Rough figures, taken from calculations and perturbed at random

[approximate HSE06] quartz-type GeO2, Y atom occupying a Ge site paired with an extra, interstitial H atom (remark: the host may rearrange around Y_Ge–H_i(-2); at or just beyond a band edge in HSE06): transition level above valence band (0/-2) = 5.74 eV
[approximate HSE06] InGaZnO4 (P2/m), Zn replacing a Ga atom beside N substituting for O, an ordered alloy (remark: the host may rearrange around N_O–Zn_Ga(+4); N_O–Zn_Ga(+4) may not be converged; N_O(+4) may not be converged): binding energy of the complex formed via N_O(+4) + Zn_Ga(0) → N_O–Zn_Ga(+4) = 1.53 eV
[approximate HSE06] B1 MgO, one B atom in place of a host Mg atom and substitutional F on the O site side by side (remark: B_Mg–F_O can rearrange into a lower defect): transition level above valence band (0/-1) = 6.14 eV
[approximate HSE06] HfZrO4 (Pc), nearest-neighbor pair of a vacant Hf site and F on the O site, an ordered alloy (remark: F_O–v_Hf(+1) can rearrange into a lower defect; the host may rearrange around F_O–v_Hf(+1); F_O–v_Hf can rearrange into a lower defect; v_Hf(0) can rearrange into a lower defect; the host may rearrange around v_Hf(0); v_Hf can rearrange into a lower defect): binding energy (Fermi level at the host's own trapped hole's level) = 0.51 eV
[approximate r2SCAN] TaC (Fm-3m), N hopping via vacancies, rock-salt, on C's site, paired with a vacancy of C: migration barrier (in all three dimensions) = 3.9 eV
[approximate HSE06] BN, interstitial Au atom in charge state +1, zinc-blende: energy barrier for diffusion (excluding formation) (in all three dimensions) = 3.16 eV
[approximate HSE06] α-Al2O3 (R-3c), Mg-on-Al substitution adjacent to Ca substituting for Al: binding energy with pair and constituents neutral = 0.57 eV
[approximate HSE06] ferroelectric orthorhombic HfO2, Ti in place of one Hf atom beside substitutional Al on the Hf sublattice (remark: Al_Hf–Ti_Hf(-8) may not be converged; some electrons of Al_Hf–Ti_Hf(-8) may be the host's own): thermodynamic -3/-8 level above the valence band = 6.22 eV
[approximate r2SCAN] ZnS, +1 state of mobile interstitial Ti, zinc-blende, unpaired electrons: 3 (remark: If the spin changes on the way, to 1 unpaired electrons, the barrier in r2SCAN could be as low as 1.22 eV; If the spin changes on the way, to 1 unpaired electrons, the barrier in HSE06 could be as low as 1.34 eV): energy barrier for diffusion (excluding formation) (in all three dimensions) = 1.83 eV
[approximate HSE06] α-quartz SiO2 (P3221), first-neighbour pair formed by substitutional N on the O site and Zr at a site normally held by Si: pair binding energy (N_O(+1) + Zr_Si(0) + h⁺ → N_O–Zr_Si(+2)) = 1.47 eV
[approximate HSE06] wurtzite BeO, Be monovacancy directly beside a vacancy left by a missing O atom: E(-1/-2) − E_VBM = 5.91 eV
[approximate HSE06] 3C-SiC (F-43m), single C vacancy and the C monovacancy side by side: transition level above valence band (+4/+3) = 0.62 eV
[approximate HSE06] monoclinic ZrO2 (P21/c), substitutional Nb on the Zr site paired with one Ca atom in place of a host Zr atom at nearest-neighbour distance (remark: the host may rearrange around Ca_Zr–Nb_Zr(+1)): +1/-1 level, VBM-referenced = 0.82 eV
[approximate r2SCAN] LaAlO3, N atom at an interstitial site carrying total charge -1, rhombohedral: migration barrier (in all three dimensions) = 1.04 eV
[approximate HSE06] diamond cubic Si (Fd-3m), As on Si's site next to interstitial N: binding energy with the Fermi level at the conduction band's bottom = 0.9 eV
[approximate HSE06] germanium, N occupying one Ge site paired with an empty Ge lattice site at nearest-neighbour distance: neutral complex dissociation energy = 1.87 eV
[approximate r2SCAN] MoS2, K interstitial carrying total charge +1, bulk 2H (remark: r2SCAN's barrier changed by -0.35 eV from the smaller supercell to the larger, so it may not be converged in the cell's size): migration barrier (within the (0 0 1) plane) = 1.81 eV
[approximate HSE06] wurtzite GaN, N vacancy and B at a site normally held by Ga on neighbouring sites: binding energy for all-neutral constituents = 0.49 eV
[approximate HSE06] cuprite Cu2O, Na on Cu's site next to a vacancy of O: binding energy with the Fermi level at the valence band's top = -0.21 eV
[approximate HSE06] wurtzite ZnO (P63mc), F_O-N_O pair: binding energy for F_O(+1) + N_O(0) → F_O–N_O(+1) = -0.03 eV
[approximate HSE06] β-Si3N4, one O atom in an interstitial position and a single H interstitial on neighbouring sites (remark: the host may rearrange around H_i–O_i(-1)): ε(-1/-3) above the valence band maximum = 5.28 eV
[approximate HSE06] 2H-WS2 (P63/mmc), substitutional O on the S sublattice beside substitutional Mo on the W sublattice: binding energy (positive if they attract) (Fermi level at mid-gap) = -0.29 eV
[approximate r2SCAN] WSe2 (P63/mmc), Hf migration by the interstitial mechanism, bulk 2H, charge +2, unpaired electrons: 2 (remark: r2SCAN's barrier changed by -0.15 eV from the smaller supercell to the larger, so it may not be converged in the cell's size): activation energy for migration (within the (0 0 1) plane) = 0.83 eV
[approximate r2SCAN] Sc2O3 (Ia-3), K_i in charge state +1, bixbyite: migration enthalpy (in all three dimensions) = 2.26 eV